Approximate values from a learned model for real and hypothetical materials.

- Sc2MgCGe in P4/mmm: ML-r2SCAN wavelength of the reflectance dip 521 nm
- C15 Ni2Yb: ML-r2SCAN wavelength of the reflectance dip 489 nm
- Pt2Co3Ta8S3 in C222: ML-r2SCAN wavelength of the reflectance dip 495 nm
- Zn2In7Sr3 in Cmmm: ML-r2SCAN wavelength of the reflectance dip 470 nm
- AuNiSc2 in P4/mmm: ML-r2SCAN wavelength of the reflectance dip 532 nm
- Pt9Ni3Sc12Lu14 in I4/mmm: ML-r2SCAN wavelength of the reflectance dip 427 nm
- ZnScTb10RbSe15 in I4_1/a: ML-r²SCAN+rVV10 wavelength of the reflectance dip 623 nm
- VCo3In2 in P4/mmm: ML-r2SCAN wavelength of the reflectance dip 535 nm